# Estimates from a network trained on simulations for known or invented materials

[ML-HSE06+SOC] In0.25Ga0.75As0.75Sb0.25/GaAs0.25Sb0.75 on GaSb(001) (remark: this method failed a lab check): VBO (In0.25Ga0.75As0.75Sb0.25 − GaAs0.25Sb0.75) = -0.14 eV
[ML-HSE06+SOC] In0.875Ga0.125As0.8125P0.1875/Al0.625Ga0.375Sb heterostructure (substrate: In0.9375Ga0.0625As(110)) (remark: this method failed a lab check): VBO (In0.875Ga0.125As0.8125P0.1875 − Al0.625Ga0.375Sb) = -0.49 eV